Machine-learning estimates, not calculations

Q: What does ML-estimated r2SCAN+rVV10 give for Sr(111) on Mo2C(110) (ζ-Fe2N structure) (remark: this method has passed no lab check, and failed one on pairs that react)?
A: The work of separation W_sep is 2.26 J m⁻².

Task: estimate the ML-estimated r2SCAN+rVV10 result for Sm(0001) deposited on YGe(001).
Answer: work of separation W_sep 2 J m⁻²

Q: What does ML-estimated r2SCAN+rVV10 give for Fm-3m Al(110) on Cmc21 WP2(111)?
A: The work of separation W_sep is 2.28 J m⁻².

Q: What does ML-estimated r2SCAN+rVV10 give for TaRu(101) deposited on Cu2CdSiTe4(103) (remark: this method failed a lab check: work of separation)?
A: The work of separation W_sep is 2.38 J m⁻².

Task: estimate the ML-estimated r2SCAN+rVV10 result for BaZnF4(010) deposited on LaOF(100).
Answer: work of separation W_sep 1.3 J m⁻²

Q: What does ML-estimated r2SCAN+rVV10 give for P-3m1 CaZn2P2(0001) on I-42m Ag2BaGeS4(110)?
A: The work of separation W_sep is 0.81 J m⁻².

Q: What does ML-estimated r2SCAN+rVV10 give for LuPd(111) deposited on Ni2In3(01-11)?
A: The work of separation W_sep is 2.42 J m⁻².

Q: What does ML-estimated r2SCAN+rVV10 give for Sb(0001) on MoB(112) (α-MoB structure) (remark: this method has passed no lab check, and failed one on pairs that react)?
A: The work of separation W_sep is 1.25 J m⁻².

Q: What does ML-estimated r2SCAN+rVV10 give for MoP(10-10) deposited on Sm2O2S(0001) (remark: this method failed a lab check: work of separation)?
A: The work of separation W_sep is 0.97 J m⁻².

Q: What does ML-estimated r2SCAN+rVV10 give for Zr5Si3(10-10) deposited on ScRh3(110)?
A: The work of separation W_sep is 5.31 J m⁻².

Task: estimate the ML-estimated r2SCAN+rVV10 result for P4/mbm Mo3B2(201) on I4/mmm TiH2(112).
Answer: work of separation W_sep 3.15 J m⁻²

Q: What does ML-estimated r2SCAN+rVV10 give for Ba3V2O8(0001) deposited on SnO2(101)?
A: The work of separation W_sep is 0.61 J m⁻².

Task: estimate the ML-estimated r2SCAN+rVV10 result for P63/mmc AlTi4N3(0001) on Fm-3m AcH2(111).
Answer: work of separation W_sep 2.13 J m⁻²

Task: estimate the ML-estimated r2SCAN+rVV10 result for Cr(100) deposited on BaAgP(10-12) (remark: this method failed a lab check: work of separation).
Answer: work of separation W_sep 1.55 J m⁻²

Task: estimate the ML-estimated r2SCAN+rVV10 result for P4/mmm FePd(101) on Fdd2 PdF4(100) (remark: this method failed a lab check: work of separation).
Answer: work of separation W_sep 4 J m⁻²

Task: estimate the ML-estimated r2SCAN+rVV10 result for Mg(0001) deposited on Mo2N(100).
Answer: work of separation W_sep 2.4 J m⁻²